Rough figures, taken from calculations and perturbed at random.

For ZnCO3 (10-14) covered by HfB2 (10-11) (remark: this method failed a lab check: work of separation), approximate r2SCAN+rVV10 gives the separation work as 1.0 J m⁻².
For Al3Sc(111) on B-ended VB2(0001) (aluminium diboride structure), the approximate r2SCAN+rVV10 ideal work of separation (W_sep) is 3.42 J m⁻².
The approximate r2SCAN+rVV10 functional places the ideal work of separation (W_sep) for the Rh (001)–IrO2 (100) interface at about 3.26 J m⁻².
For reference, the approximate r2SCAN+rVV10 separation work for cubic GeTe (111) covered by SrSiO3 (10-1) is 0.4 J m⁻².
Approximate r2SCAN+rVV10 predicts the separation work for Sb2Se3 (101) covered by NiSi (011) (remark: this method failed a lab check: work of separation) to be about 1.84 J m⁻².
System: I4/mcm V5Si3(110) on Fm-3m Mg2Sn(110) (remark: this method failed a lab check: work of separation); functional: approximate r2SCAN+rVV10; separation work: about 2.68 J m⁻².
Based on approximate r2SCAN+rVV10, the separation work for cubic GeTe (111) covered by BaGeF6 (11-20) is estimated at 0.5 J m⁻².
